Surrogate-model predictions

Formula, Theory, Remark, Ideal work of separation [J m⁻²]
hcp Lu(0001)/orthorhombic PtGeSe(010) junction, ML-estimated r2SCAN+rVV10, this method failed a lab check: work of separation, 2.89
cubic KZnF3(110)/rhombohedral TlBiS2(10-14) junction, ML-estimated r2SCAN+rVV10, -, 0.46